Estimates, from a fitted model

Columns: ML-estimated Debye temperature Θ_D [K]; ML-estimated Young's modulus [GPa]; ML-estimated formation enthalpy [eV/atom]; ML-estimated rigidity modulus [GPa]; ML-estimated bulk modulus B [gigapascals]
TiGeIr2 is 265 200 -0.68 77 238
Ti3In0.1Sn0.9 is 320 120 -0.37 46 111
Lu2As4Ru7 (Pmn21) is 324 200 -0.56 77 188
Sr0.96Nd0.04Ru2As2 is 265 110 -0.70 44 69
PtBr4 (Pa-3, cubic) is 128 22 -0.36 9 16.8
W5SiIn0.1B1.9 is 418 420 -0.25 160 324
RhN2 is 692 450 0.20 190 306
Hg0.15W4.85In2Ga is 294 220 0.12 90 196
Tm2Zn3Ge6 is 295 110 -0.41 43 82
TaZrP (Pnma, orthorhombic) is 403 280 -1.12 110 179
Ba3Cr2(SiO4)3 is 456 140 -3.11 54 109
LaSr0.3Ba0.7NiO4 is 362 150 -2.69 59 122
Fe0.85Co0.15As2 is 479 250 -0.27 100 132
YGeAg is 336 140 -0.70 56 93
EuNi5Sb0.6P2.4 is 328 160 -0.74 61 135
VAgAs2 is 261 110 -0.24 42 90
NdPPt3 is 223 150 -1.05 56 157
CaRhSi3 is 374 120 -0.62 42 105
O4RhEu2 is 351 150 -2.60 58 154
Co13O3 is 376 170 -0.33 63 173
Ba2Cu2NiMo2O2 is 241 100 -0.97 37 85
ZrVTiN3 is 706 380 -1.61 150 253
Mo5P0.76B2.24 is 497 370 -0.41 140 285
La3Co4Ge13 is 342 140 -0.48 55 102